{"formula": "monolayer ZrS2 on Y(0001)", "xc": "ML-r2SCAN+rVV10 with HSE06 band edges", "remark": "this method failed a lab check", "n-SBH [eV]": 0.44}
{"formula": "Sc(101̄0)/single-layer InSe junction", "xc": "ML-r2SCAN+rVV10 with HSE06 band edges", "remark": "this method failed a lab check", "n-SBH [eV]": 0.94}